# Values estimated by a neural network for possibly hypothetical materials (not calculations)

Formula & Method & Mass density [g/cm^3] \\
\hline
amorphous Si93Ta7 oxynitride with 27% N & an ML model of a learned potential & 2.93 \\